Surrogate-model predictions for real and hypothetical materials (not simulated directly).

With ML-r²SCAN+rVV10, we obtain for ReLiO4(1 3 0) surface in Cmcm a surface energy of 0.33 J/m2.
With ML-r²SCAN+rVV10 with HSE06 band edges, we obtain for monolayer WSSe (S side down) on Al(110) (remark: this method failed a lab check) an n-SBH of 0.31 eV.
With ML-r²SCAN with HSE06's shift, we obtain for amorphous 22.4Bi2O3–37.8HfO2–17.5Ta2O5–22.4ZrO2 (mol%) (remark: a learned potential made the glass; this method failed a lab check) a predicted Tauc gap of 4.06 eV.
Calculations on the neutral Vac_O defect in K8OSe3 in I4/mmm (O-rich conditions) with ML-r2SCAN yield a ΔEf of 4.67 eV.
Calculations on the AlAsP (31.25% P)–Al0.75Ga0.25As0.9375Sb0.0625 heterointerface grown on GaAs(001) with ML-HSE06+SOC (remark: this method failed a lab check) yield an Ec(second layer) - Ec(first layer) of 0.26 eV.
Calculations on NbBi2NaO6 in P212121 with ML-r2SCAN yield a formation energy of -2.00 eV/atom.
Calculations on Hf4AcO8(0 1 1) surface in P-1 (from the bulk band edges) with ML-HSE06 yield a VBM depth below vacuum of 3.36 eV.
Calculations on a-Hf0.55Sc0.24Sr0.21O0.888N0.521 with ML-r²SCAN+rVV10 (remark: a learned potential made the glass) yield a Young modulus of 118 GPa.